These calculated values have been blurred a little, so none is exact

We ran approximate r2SCAN on the interstitial Ni atom carrying total charge +1 in zinc-blende ZnSe (unpaired electrons: 1) (remark: The search reached its limit of time before it had tried every likely hop, so a lower path is likelier than usual) and found that its diffusion barrier (in all three dimensions) is 0.34 eV.
When Ti_i^+4 in GeO2 (rutile) is calculated with approximate r2SCAN (remark: In r2SCAN a form with the displaced host atom further from the guest, or the host further rearranged, lies up to 0.3 eV below the lowest compact form), the diffusion barrier (along [0 0 1]) is 1.02 eV.
We ran approximate r2SCAN on the +2 state of interstitial Ru in polar orthorhombic HfO2 and found that its rate-limiting migration barrier (along [0 0 1]) is 3.58 eV.
When interstitially diffusing Cr with charge +1 in SiC (F-43m) (3C, unpaired electrons: 5) is calculated with approximate HSE06, the diffusion barrier (in all three dimensions) is 2.91 eV.